# Neural-network predictions for materials that may not exist (not first-principles results)

Crystal, Space group, Functional, Remark, Result
trigonal potassium fluorogermanate, -, ML-r2SCAN, -, Debye temp. (from avg. phonon frequency) 515 K
tetragonal ordered LaAu₂Al₁.₅In₀.₅, "P4̄m2, no. 115", ML-r2SCAN, -, CIE L* 78.3
In₀.₁₈₇₅Al₀.₁₂₅Ga₀.₆₈₇₅As/AlGaAs (Al fraction 0.4375) (substrate: AlAs₀.₉₃₇₅P₀.₀₆₂₅(001)), -, ML-HSE06+SOC, -, predicted band gap E_g of In₀.₁₈₇₅Al₀.₁₂₅Ga₀.₆₈₇₅As 1.23 eV
rhombohedral FeIn₃₁O₄₈, "R3̄, no. 148", ML-r2SCAN, -, linear pressure coefficient of E_g 27 meV/GPa
Cs2Si3F8, P-1, ML-r2SCAN+U+rVV10, -, mean atomic volume 21.1 Å^3/atom
orthorhombic Co₅RhPt₆, "Immm, no. 71", ML-r2SCAN, -, Fermi-level density of states 0.642 per eV per atom
YAu2Al2, P4/nmm, ML-r2SCAN, -, predicted energy gap including spin-orbit interaction 0.00 eV
rhombohedral CaSc₃O₂Cl₂, "R3̄m, no. 166", ML-r2SCAN, -, E_coh 5.26 eV atom⁻¹
trigonal ErMg₂Hg₃, "P3̄m1, no. 164", ML-r2SCAN, -, density of states at the Fermi energy 0.384 per eV per atom
orthorhombic Ba₂InFe, "Imm2, no. 44", ML-r2SCAN, -, 450 nm reflectance 46.6 %
triclinic Ag₃Au₄Ga₄, "P1̄, no. 2", ML-r2SCAN, -, elastic constant C11 131 GPa
tetragonal PrSc₂Ga₂Pt₅Au₂, "I4/mmm, no. 139", ML-r2SCAN, -, ε″(633 nm) 19.7
rhombohedral Ba₉Sr₃V₁₆BiPb₃O₄₈, "R3, no. 146", ML-r2SCAN+U, -, largest spin magnetic moment in an atom-centered sphere 1.03 μ_B
triclinic C₃H₃O₃N₂Br, "P1̄, no. 2", ML-r2SCAN+rVV10 shifted to the HSE06 gap, -, predicted optical absorption onset relative to E_g 0.093 eV
monoclinic CrV₂O₆, "P2₁, no. 4", ML-r2SCAN+U, -, Debye temp. (from avg. phonon frequency) 785 K
Fm3̄m Co₂FeGa(111)/Fm3̄m BaS(100) interface, -, ML-r2SCAN+rVV10 with HSE06 band edges, this method failed a lab check, E_F − E_v at the interface 2.61 eV
tetragonal K₂TlMg₂F₇, "I4/mmm, no. 139", ML-r2SCAN, -, predicted lowest direct bandgap including spin-orbit interaction 5.30 eV
rhombohedral tin ditelluride (SnTe₂), "R3̄m, no. 166", ML-r2SCAN+rVV10, -, 650 nm reflectance 42.0 %
Li2PbSiSe4, Cm, ML-r2SCAN shifted to the HSE06 gap, -, n at 589 nm 2.94
Cu₀.₄₉Zr₀.₃₇Si₀.₁₄ metallic glass, -, ML-r2SCAN, a learned potential made the glass, mean coordination number 11.9
triclinic Mn₃CrCoAs₄P₃, "P1, no. 1", ML-r2SCAN, -, average acoustic velocity 3.93 km s⁻¹
Al3CdSbTeSe2, Pmn21, ML-HSE06, -, predicted energy gap including spin-orbit interaction 1.78 eV
tetragonal Ca₆AlIn₃Ga₂C₃, "P4/mmm, no. 123", ML-r2SCAN, -, transverse sound velocity 3.12 km s⁻¹
tetragonal AlC₂P, "I4̄2d, no. 122", ML-r2SCAN, -, sum of infrared (IR) band intensities 4171 km/mol
rhombohedral Na₆SrSn₂O₆, "R3̄, no. 148", ML-r2SCAN, -, net magnetization 0.000 Bohr magnetons per atom
rhombohedral Ca₃NiPtO₆, "R3̄c, no. 167", ML-r2SCAN+U shifted to the HSE06 gap, -, direct absorption edge (α = 1 μm⁻¹) 4.38 eV
R-3m Sb(0001) on Fd-3m HfW2(111), -, ML-r2SCAN+rVV10, -, contact potential V_c -0.67 eV
P6₃/mmc PtSb(101̄0)/P6₃/mmc MoS₂(0001) interface, -, ML-r2SCAN+rVV10 with HSE06 band edges, this method failed a lab check, E_F − E_v at the interface 0.90 eV
trigonal Tc₂Cu₃Zn, "P3̄m1, no. 164", ML-r2SCAN, -, abs((N_↑ − N_↓)/(N_↑ + N_↓)) at E_F 2.0 %
tetragonal V₂CuAl₅, "P4/mmm, no. 123", ML-r2SCAN, -, imaginary part of the dielectric constant due to interband transitions at 1.5 eV 23.9
trigonal Sr₇In₃Mo₃S₂N₄, "P3m1, no. 156", ML-r2SCAN, -, absorption cross section per unit volume of a small sphere in water from 700 to 1350 nm 6.13 μm²/μm³
cubic MgCuAgZn, "F4̄3m, no. 216", ML-r2SCAN, -, smallest principal Drude plasma energy ħω_p 8.71 eV